At the ML-r2SCAN+U level, a neutral missing Sr atom in Sr$_2$NiPtO$_6$ in P2$_1$/c, no. 14 (Sr-rich) shows a total magnetic moment change ΔM of 0.51 μB. According to ML-r2SCAN, a neutral missing Ag atom in Y$_2$ScAgC in P4/mmm, no. 123 (Ag-rich) has a total magnetic moment change ΔM of 0.00 μB. At the ML-r2SCAN level, a neutral Ho vacancy in Ho2GeO4(CO3) in P-1 (Ho-rich) (remark: 4f moments left out) shows a total magnetic moment change ΔM of 1.24 μB. At the ML-r2SCAN level, a neutral missing Ta atom in In$_3$TaSe$_3$S in R3m, no. 160 (Ta-rich) shows a total magnetic moment change ΔM of 1.06 μB. According to ML-r2SCAN, a neutral missing Ta atom in Ni$_2$TaGe in Fm-3m, no. 225 (Ta-rich) has a total magnetic moment change ΔM of 0.01 μB. According to ML-r2SCAN, a neutral missing Sb atom in HfRhSb in F-43m, no. 216 (Sb-rich) has a total magnetic moment change ΔM of 1.00 μB. According to ML-r2SCAN+rVV10, a neutral Pd vacancy in CPd3 in P21/m (Pd-rich) has a total magnetic moment change ΔM of 0.00 μB. At the ML-r2SCAN level, a neutral missing W atom in YWC$_2$ in Pnma, no. 62 (W-rich) shows a total magnetic moment change ΔM of 0.00 μB. According to ML-r2SCAN+rVV10, a neutral missing S atom in AlS in P6$_3$/mmc, no. 194 (S-rich) has a total magnetic moment change ΔM of 0.01 μB. According to ML-r2SCAN, a neutral Ni vacancy in NiMg3Ti4O12 in I4mm (Ni-rich) has a total magnetic moment change ΔM of 0.75 μB. According to ML-r2SCAN+rVV10, a neutral missing Ba atom in BaCdTe$_2$ in R3m, no. 160 (Ba-rich) has a total magnetic moment change ΔM of 0.00 μB. At the ML-r2SCAN level, a neutral missing Zn atom in MgCu$_4$Zn in F-43m, no. 216 (Zn-rich) shows a total magnetic moment change ΔM of -0.01 μB. At the ML-r2SCAN level, a neutral missing vanadium atom in Rh$_2$VMn in I4/mmm, no. 139 (V-rich) shows a total magnetic moment change ΔM of 2.09 μB. According to ML-r2SCAN, a neutral P vacancy in InP4 in P3121 (P-rich) has a total magnetic moment change ΔM of 0.74 μB. At the ML-r2SCAN level, a neutral missing In atom in SrIn$_2$Se$_6$ in Cmce, no. 64 (In-rich) shows a total magnetic moment change ΔM of 1.00 μB. According to ML-r2SCAN, a neutral missing Mg atom in cubic MgO$_2$ (Mg-rich) has a total magnetic moment change ΔM of 2.20 μB. According to ML-r2SCAN+U, a neutral missing Sr atom in Sr$_3$Zn$_2$O$_8$ in R-3m, no. 166 (Sr-rich) has a total magnetic moment change ΔM of 1.67 μB. According to ML-r2SCAN, a neutral missing Ge atom in Sc$_6$Ge$_3$S$_{14}$ in P3, no. 143 (Ge-rich) has a total magnetic moment change ΔM of 0.01 μB. At the ML-r2SCAN level, a neutral missing Bi atom in Ca$_2$BiO$_2$(PO$_4$) in Cmc2$_1$, no. 36 (Bi-rich) shows a total magnetic moment change ΔM of 0.99 μB. At the ML-r2SCAN level, a neutral missing In atom in Cu$_2$InAlTe$_4$ in I-4, no. 82 (In-rich) shows a total magnetic moment change ΔM of 0.81 μB. According to ML-r2SCAN, a neutral V vacancy in BaTa2V2O11 in R-3m (V-rich) has a total magnetic moment change ΔM of 1.02 μB. At the ML-r2SCAN level, a neutral missing La atom in La$_2$Ti$_3$O$_9$ in C2/m, no. 12 (La-rich) shows a total magnetic moment change ΔM of 0.99 μB. At the ML-r2SCAN level, a neutral missing As atom in ZrAs in I4$_1$md, no. 109 (As-rich) shows a total magnetic moment change ΔM of -0.01 μB. According to ML-r2SCAN, a neutral missing C atom in Cr$_2$C in Pbcn, no. 60 (C-rich) has a total magnetic moment change ΔM of 1.17 μB.